Surrogate-model predictions for materials that may not exist (not simulated directly)

Calculations on W(110) on ZrO2(001) (tetragonal zirconia structure) with ML-r2SCAN+rVV10 with HSE06 band edges yield an electron barrier of 1.37 eV.